Surrogate-model predictions

With ML-predicted r2SCAN+rVV10, we obtain for cubic LiZn(100) on monoclinic Ni$_{3}$Sn$_{4}$(100) an interface separation energy of 2.34 J/m^2. Calculations on cubic ScAl$_{3}$(100) on cubic PbS(100) with ML-predicted r2SCAN+rVV10 (remark: this method failed a lab check: work of separation) yield an interface separation energy of 1.67 J/m^2.